According to ML-r²SCAN, Y6NiIr5 (Cmmm) has a D(EF) with spin-orbit interaction of 0.400 per eV per atom.